Estimated by a model fitted to DFT

When C2/c Cu6Sn5(100) on Pnma ThS2(011) is calculated with ML-estimated r2SCAN+rVV10 (remark: this method failed a lab check: work of separation), the interface separation energy is 1.2 J m-2.

We ran ML-estimated r2SCAN+rVV10 on a Sb(0001)/CaMoO4(001) (scheelite structure) stack (remark: this method failed a lab check: a work of adhesion's change between two substrates) and found that its work of interfacial separation per unit area is 0.26 J m-2.

When a film of GaP(111)A (F-43m) on MgBr2(0001) (P-3m1) is calculated with ML-estimated r2SCAN+rVV10, the interface separation energy is 0.27 J m-2.

We ran ML-estimated r2SCAN+rVV10 on P63/mmc ZrNi3(10-10) on Fm-3m CsF(100) (remark: this method failed a lab check: work of separation) and found that its interface separation energy is 1.18 J m-2.

When a film of Ni3Sn4(001) (C2/m) on FeNi3(110) (Pm-3m) is calculated with ML-estimated r2SCAN+rVV10, the interface separation energy is 2.99 J m-2.

When a film of LaCuOS(102) (P4/nmm) on CuInSe2(110) (I-42d) is calculated with ML-estimated r2SCAN+rVV10, the interface separation energy is 0.82 J m-2.

When TiAl(101) on B-ended HfB2(0001) (aluminium diboride structure) is calculated with ML-estimated r2SCAN+rVV10 (remark: this method has passed no lab check, and failed one on pairs that react), the work of interfacial separation per unit area is 5.35 J m-2.

We ran ML-estimated r2SCAN+rVV10 on P63/mcm Zr5Si3(0001) on Fm-3m CdF2(111) (remark: this method failed a lab check: work of separation) and found that its interface separation energy is 2.14 J m-2.

We ran ML-estimated r2SCAN+rVV10 on I4/mcm Nb5Si3(110) on P21/m In6S7(001) (remark: this method failed a lab check: work of separation) and found that its interface separation energy is 2.76 J m-2.

When a NiAl(110)/Ta2O5(111) (B-type pentoxide structure) stack is calculated with ML-estimated r2SCAN+rVV10 (remark: this method failed a lab check: a work of adhesion's change between two substrates), the work of interfacial separation per unit area is 1.03 J m-2.

When a film of ZrGe2(010) (Cmcm) on SrUO4(01-12) (R-3m) is calculated with ML-estimated r2SCAN+rVV10 (remark: this method failed a lab check: work of separation), the interface separation energy is 2.23 J m-2.

We ran ML-estimated r2SCAN+rVV10 on a film of BeS(110) (F-43m) on BaBiO3(111) (C2/m) and found that its interface separation energy is 1.61 J m-2.

When a film of Mo3Ga(110) (Pm-3n) on K2Te(110) (Fm-3m) is calculated with ML-estimated r2SCAN+rVV10 (remark: this method failed a lab check: work of separation), the interface separation energy is 1.1 J m-2.

When a film of Ba3SiO5(001) (I4/mcm) on TaON(100) (P21/c) is calculated with ML-estimated r2SCAN+rVV10, the interface separation energy is 1.59 J m-2.

We ran ML-estimated r2SCAN+rVV10 on a film of Ti2InN(0001) (P63/mmc) on KPrS2(0001) (R-3m) (remark: this method failed a lab check: work of separation) and found that its interface separation energy is 0.52 J m-2.

When Cmcm Y3Ge4(001) on Pm-3m Sc3InN(111) is calculated with ML-estimated r2SCAN+rVV10, the interface separation energy is 2.31 J m-2.

When a film of Ni3C(10-14) (R-3c) on YPt3(110) (Pm-3m) is calculated with ML-estimated r2SCAN+rVV10, the interface separation energy is 4.05 J m-2.

When a film of MoB2(10-14) (R-3m) on UO3(110) (Pm-3m) is calculated with ML-estimated r2SCAN+rVV10 (remark: this method failed a lab check: work of separation), the interface separation energy is 1.56 J m-2.

When a film of SrHg(100) (Pm-3m) on MoSe2(0001) (P63/mmc) is calculated with ML-estimated r2SCAN+rVV10 (remark: this method failed a lab check: work of separation), the interface separation energy is 1.16 J m-2.

When I-42d ZnGeP2(100) on P63mc MgTe(11-20) is calculated with ML-estimated r2SCAN+rVV10, the interface separation energy is 0.79 J m-2.

When a film of Pd3S(001) (Cmcm) on LiF(100) (Fm-3m) is calculated with ML-estimated r2SCAN+rVV10 (remark: this method failed a lab check: work of separation), the interface separation energy is 0.4 J m-2.

When a film of Ru(0001) (P63/mmc) on TeO2(101) (P41212) is calculated with ML-estimated r2SCAN+rVV10 (remark: this method failed a lab check: work of separation), the interface separation energy is 1.41 J m-2.

We ran ML-estimated r2SCAN+rVV10 on Pm-3m YAg(110) on R-3m RbHoS2(10-14) (remark: this method failed a lab check: work of separation) and found that its interface separation energy is 1.18 J m-2.

We ran ML-estimated r2SCAN+rVV10 on a film of TaSb2(20-1) (C2/m) on CuAl2(101) (I4/mcm) and found that its interface separation energy is 1.63 J m-2.